{"formula": "amorphous SiO2/HfO2 with a mixed-oxide dipole layer (75% Ba, 25% C)", "xc": "ML-r²SCAN", "remark": "a learned potential made the glass; this method failed a lab check; the HfO2 is largely crystalline", "threshold shift [V]": -1.288}
{"formula": "PrOI (001) on Si (111), fit 3", "xc": "ML-r2SCAN+rVV10 with HSE06 band edges", "remark": "4f levels left out", "valence offset (film less substrate) [eV]": -1.97}
{"formula": "CsMgMoCl6", "sg": "Pmmm", "xc": "ML-r2SCAN+U+rVV10", "energy of formation [eV/atom]": -1.80}
{"formula": "ZnTe (110)/Mg (0001) junction", "xc": "ML-r2SCAN+rVV10", "remark": "this method failed a lab check", "work of separation [J/m²]": 0.72}
{"formula": "4H-SiC covered by a-Nb0.9Hf0.1O2.45", "xc": "ML-r2SCAN with hybrid band edges", "remark": "a learned potential made the glass; this method failed a lab check", "electron barrier [eV]": -0.17}
{"formula": "BaO (100) on AlInAs2 (100) [zincblende (110)]", "xc": "ML-r2SCAN+rVV10 with HSE06 band edges", "valence offset (film less substrate) [eV]": -1.41}
{"formula": "Si–As–S glass (39 at.% Si, 25 at.% As and 36 at.% S)", "xc": "an ML model of a learned potential", "density [g/cm³]": 2.61}
{"formula": "bismuth", "sg": "No. 166", "case": "dilute Mn solute", "xc": "ML-r2SCAN+rVV10", "heat of solution from its element [eV]": 1.04}